Li8 Mn4 O16 Ru3 Ti1 (space group C2) by ML-r2SCAN => mean κ_lat at room temperature with no phonon–isotope scattering (r2SCAN phonon BTE) 3.6 W m⁻¹ K⁻¹
La1 Rb1 S3 Tl2 (space group P21/m), 300 K by ML-r2SCAN => isotopically pure lattice thermal conductivity 0.74 W m⁻¹ K⁻¹
lead(II) oxide (PbO) (space group R3m), 300 K by ML-r2SCAN => isotopically pure lattice thermal conductivity 4.3 W m⁻¹ K⁻¹
LaTa3O9 (space group C2/m), at 300 K by ML-r2SCAN => isotopically pure lattice thermal conductivity 4.5 W m⁻¹ K⁻¹
As1 Cs7 Te2 (space group P63/mmc) by ML-r2SCAN => mean κ_lat at room temperature with no phonon–isotope scattering (r2SCAN phonon BTE) 0.33 W m⁻¹ K⁻¹
As1 Cr3 S8 Zn2 (space group R-3m), 300 K by ML-r2SCAN => isotopically pure lattice thermal conductivity 11.2 W m⁻¹ K⁻¹
Ba2AlGaTe5 (space group Pm), temperature: 300 by ML-r2SCAN => mean κ_lat at room temperature with no phonon–isotope scattering (r2SCAN phonon BTE) 0.61 W m⁻¹ K⁻¹
Sc6Nb4Co5Cu6Sb13 (space group P422), at 300 K by ML-r2SCAN => isotopically pure lattice thermal conductivity 3.04 W m⁻¹ K⁻¹
Cs2 O6 Sr1 Ti2 (space group I4/mmm), 300 K by ML-r2SCAN => isotopically pure lattice thermal conductivity 4.4 W m⁻¹ K⁻¹
K1 Rb1 Se3 Si1 (space group C2/m), temperature: 300 by ML-r2SCAN+rVV10 => mean κ_lat at room temperature with no phonon–isotope scattering (r2SCAN phonon BTE) 0.51 W m⁻¹ K⁻¹
CdNi7O8 (space group P3m1) by ML-r2SCAN => mean κ_lat at room temperature with no phonon–isotope scattering (r2SCAN phonon BTE) 10.9 W m⁻¹ K⁻¹
Br1 Ca2 Cl1 F2 (space group P4mm), 300 K by ML-r2SCAN+rVV10 => isotopically pure lattice thermal conductivity 3.3 W m⁻¹ K⁻¹